About these data: all values are estimated by a machine-learned model of the named method and are neither calculated nor measured. Some random noise has been added.

For TiN(110) coated with Ag(001), with 13.2 atoms of S per square nanometre at the boundary (remark: not checked against measurements), the ML-estimated r2SCAN meta-GGA separation energy per unit area (after relaxation, impurity kept on the side that minimizes the energy) is 0.5 J/m^2.
The ML-estimated r2SCAN meta-GGA number for the segregation energy per dopant atom of a single Sc interstitial at the Zn0.7Zr0.3O1.3/Si(001) interface (remark: an idealized interface; a learned potential made the glass) is -3.9 eV.
In the case of Au on Si's site next to Ba on Si's site in diamond cubic Si (Fd-3m), the binding energy (positive if they attract) (between neutral defects) from ML-estimated HSE06 hybrid DFT is about 1.75 eV.
The ML-estimated r2SCAN meta-GGA functional places the work of separation (relaxed separated slabs minus the joined interface, per unit area, with the impurity on its preferred side) for VB(111) covered first with a sheet density of 3.8e14 Ti atoms per cm² and then with Re(0001) (remark: not checked against measurements) at 3.9 J/m^2.
For a system consisting of the TiCr2 (relaxed from COD 1525361)/Si(111) heterointerface hosting an extra Zn atom between lattice sites (remark: an idealized interface), the ML-estimated r2SCAN meta-GGA segregation energy per dopant atom is -1.85 eV.
As for a S-for-As substitution neighboring a C-for-As substitution (S_As–C_As) in B3 AlAs, the Eb for neutral pair from neutral constituents (energy released on pairing) with ML-estimated HSE06 hybrid DFT comes out at 1.7 eV.
